Sn3O2F2 (P21/c), O on F's site by ML-HSE06 (remark: further charges may be stable) → acceptor level (0/-1) above Ev 0.32 eV